Values estimated by a neural network for real and hypothetical materials (not simulated directly)

With ML-DFT (r2SCAN), we obtain for melt-quenched amorphous Ti-Ta-Hf-Ba-O (cation ratio Ti:Ta:Hf:Ba = 58:26:10:6) (remark: a learned potential made the glass) a static dielectric constant ε$_0$ of 24.3.
With ML-DFT (r2SCAN), we obtain for amorphous In61Ga28Sn11 oxide (remark: a learned potential made the glass) a static dielectric constant ε$_0$ of 14.9.
Calculations on melt-quenched amorphous Al/In-doped SnO$_2$ (15 cation % Al and 8 cation % In) with ML-DFT (r2SCAN) (remark: a learned potential made the glass) yield a static dielectric constant ε$_0$ of 14.1.
Calculations on melt-quenched amorphous Y-Nb-O (cation ratio Y:Nb = 73:27) with ML-DFT (r2SCAN) (remark: a learned potential made the glass) yield a static dielectric constant ε$_0$ of 20.8.
Calculations on melt-quenched amorphous tungsten-arsenic-sulfur (49 at.% W, 5 at.% As and 46 at.% S) with ML-DFT (r2SCAN) (remark: a learned potential made the glass) yield a static dielectric constant ε$_0$ of 15.7.
Calculations on amorphous In62Ga20Zn13Zr5 oxide with ML-DFT (r2SCAN) (remark: a learned potential made the glass) yield a static dielectric constant ε$_0$ of 15.5.
Calculations on melt-quenched amorphous Y$_{35.6}$Mg$_{6.8}$O$_{52.4}$N$_{5.2}$ with ML-DFT (r2SCAN) (remark: a learned potential made the glass) yield a static dielectric constant ε$_0$ of 18.4.
With ML-DFT (r2SCAN), we obtain for amorphous B25H43N32 at 2.618 g/cm³ (remark: a learned potential made the glass) a static dielectric constant ε$_0$ of 6.83.
Calculations on amorphous Si22N35H43 at 2.491 g/cm³ with ML-DFT (r2SCAN) (remark: a learned potential made the glass) yield a static dielectric constant ε$_0$ of 6.30.
With ML-DFT (r2SCAN), we obtain for melt-quenched amorphous La-Hf-Ti-O (cation ratio La:Hf:Ti = 70:23:7) (remark: a learned potential made the glass) a static dielectric constant ε$_0$ of 24.5.
With ML-DFT (r2SCAN), we obtain for melt-quenched amorphous gallium-antimony-tellurium (16 at.% Ga, 4 at.% Sb and 80 at.% Te) (remark: a learned potential made the glass) a static dielectric constant ε$_0$ of 31.5.
Calculations on melt-quenched amorphous Si-La-P-O (cation ratio Si:La:P = 62:22:16) with ML-DFT (r2SCAN) (remark: a learned potential made the glass) yield a static dielectric constant ε$_0$ of 7.35.
Calculations on melt-quenched amorphous Al$_{24}$Si$_{18.1}$O$_{28.9}$N$_{28.9}$ with ML-DFT (r2SCAN) (remark: a learned potential made the glass) yield a static dielectric constant ε$_0$ of 8.6.
With ML-DFT (r2SCAN), we obtain for melt-quenched amorphous Si-doped Bi$_2$O$_3$ (19 cation % Si) (remark: a learned potential made the glass) a static dielectric constant ε$_0$ of 22.8.
Calculations on melt-quenched amorphous Ga-Pb-Te-O (cation ratio Ga:Pb:Te = 47:42:11) with ML-DFT (r2SCAN) (remark: a learned potential made the glass) yield a static dielectric constant ε$_0$ of 16.1.
Calculations on amorphous Hf56Si23Zr21 oxide with ML-DFT (r2SCAN) (remark: a learned potential made the glass) yield a static dielectric constant ε$_0$ of 15.4.